# Estimates from a network trained on simulations for materials that may not exist

Crystal, Functional, Remark, Ideal work of separation (W_sep) [J/m²]
Pd(001) coating on Li3PO4(110), ML-r²SCAN+rVV10, this method failed a lab check, 0.67
K(110) coating on O-terminated PdCoO2(0001), ML-r²SCAN+rVV10, this method failed a lab check, 2.01
Ir(111) coating on IrSi(010), ML-r²SCAN+rVV10, this method failed a lab check, 4.42
Ir(001) coating on NiGe(210), ML-r²SCAN+rVV10, this method failed a lab check, 3.86
Rh(001) on MgF2(100) (rutile structure), ML-r²SCAN+rVV10, this method failed a lab check, 0.51
Ag(001) on InTaO4(010) (wolframite structure), ML-r²SCAN+rVV10, this method failed a lab check, 1.02
Ir(001) coating on Ta2O5(100), ML-r²SCAN+rVV10, this method failed a lab check, 1.58
Cr(110) on LiF(110) (rock salt structure), ML-r²SCAN+rVV10, this method failed a lab check, 0.75